Machine-learning estimates, not calculations

KCl(100) [Fm3̄m]/CsS(011) [Immm] junction / estimated r2SCAN+rVV10 / work of separation: 0.2 J/m²